Ce₁₁Ba₃ (Immm) was studied in ML-r2SCAN meta-GGA, where its lightness (L*) equals 84.3.